compound & symmetry & case & functional & result \\
\hline
tetragonal RbNaTmTaO$_{5}$ & P4/nmm, #129 & - & ML-r²SCAN & static ε$_{r}$ 11.6 \\
orthorhombic LiBaN & Pnma, #62 & neutral nitrogen vacancy (VN), N-rich & ML-r²SCAN & formation enthalpy 1.84 eV \\